Rough figures, taken from calculations and perturbed at random

Within approximate HSE06, Mg on Si's site next to S on O's site in alpha-quartz SiO2 (remark: the host may rearrange around Mg_Si(0)) is found to have a charge-conserving binding energy for Mg_Si(0) + S_O(0) → Mg_Si–S_O(0) of 4.13 eV.

A complex of aluminum on the hafnium site and yttrium on the zirconium site in HfZrO4 in Pc (an ordered alloy) was studied in approximate HSE06 (remark: the host may rearrange around Al_Hf–Y_Zr(0)), where its transition level above valence band (0/-2) equals 1.09 eV.

A complex of Bi on the Si sublattice and a single Ni interstitial at nearest-neighbour separation in diamond cubic Si was studied in approximate HSE06, where its E_B (neutral) equals -0.37 eV.

Within approximate r2SCAN, interstitially diffusing As in the +1 charge state in zinc-blende ZnS is found to have a kinetic barrier to long-range diffusion (in all three dimensions) of 1.02 eV.